## amorphous SiO2/HfO2 with an oxide layer of 75% Ga and 25% Ba
ML-r2SCAN results
remark: a learned potential made the glass; this method failed a lab check; the HfO2 is largely crystalline
threshold shift: -0.41 V

## C7H5N3OS [P21/c]
ML-r²SCAN+rVV10 results
mean electron effective mass: 5 electron masses

## two-layer TaRuTe₄
ML-r²SCAN+rVV10 results
remark: this method failed a lab check
work of separation: 0.36 J/m²

## junction between La₀.₅Bi₀.₅Ga₀.₂₅Sc₀.₇₅O₃ and Pb₀.₅Sr₀.₅HfO₃ on SrTiO₃(001)
an ML model of a dielectric-dependent hybrid+SOC results
remark: this method failed a lab check
hole barrier from the first layer into the second: 0.1 eV

## C₇H₁₃NO₂ [P2₁]
ML-r²SCAN+rVV10 results
mean electron effective mass: 5 electron masses

## BeGeO₃ [Pnma], neutral beryllium vacancy defect, Be-rich
ML-r2SCAN results
formation energy: 8.7 eV

## ScNiGe [Pnma], (100) facet
ML-r2SCAN results
work function: 2.7 eV

## SnSb₈N₁₅F₄₁ [Ima2]
ML-r²SCAN+rVV10 results
hole mass: 31 m_e

## CdHPO3 [R-3]
ML-r2SCAN results
static dielectric constant: 7

## Ca (001) bonded to CeO₂ (111)
ML-r²SCAN+rVV10 results
remark: this method failed a lab check
work of separation: 1.9 J/m²

## Cd₂OS [I4̄2d], (101) facet, from the bulk band edges
ML-HSE06 results
ionization potential: 6.5 eV

## melt-quenched amorphous Al₀.₅₄Si₀.₄₆O₀.₈₂₉N₀.₆
ML-r2SCAN results
remark: a learned potential made the glass
static dielectric constant: 8